{"compound": "Y3ONS2", "space_group": "C2/m", "system": "P on S's site", "method": "ML-DFT-HSE06", "remark": "further charges may be stable", "(0/-) acceptor level above the valence band [eV]": 1.24}
{"compound": "amorphous zirconium titanium niobium oxide (Ti/(Zr+Ti+Nb) = 0.42, Nb/(Zr+Ti+Nb) = 0.13)", "method": "ML-r2SCAN+rVV10", "remark": "a learned potential made the glass", "mass density (ρ) [g/cc]": 4.79}